Estimated by a model fitted to DFT

With estimated hybrid DFT (HSE06), we obtain for Te on Si's site next to interstitial Cu in diamond cubic Si [Fd-3m] a binding energy (positive if they attract) (between neutral defects) of 0.61 eV. Calculations on a complex of a substitutional Ca impurity at the Hf site and a substitutional Te impurity at the O site in monoclinic HfO2 [P2_1/c, #14] with ML-estimated hybrid DFT (HSE06) yield a binding energy (positive if they attract) (Ca_Hf(-2) + Te_O(0) → Ca_Hf–Te_O(-2)) of 0.59 eV.